Machine-learning estimates, not calculations

compound & case & theory & result \\
\hline
m-HfO2 & In_Hf substitution next to an extra, interstitial Cr atom & ML-predicted HSE06 & neutral complex dissociation energy 3.74 eV \\
α-quartz SiO2 & nearest-neighbor pair of an extra, interstitial iron atom and carbon at an oxygen site & ML-estimated HSE06 & pair binding energy at total charge -1 2.22 eV \\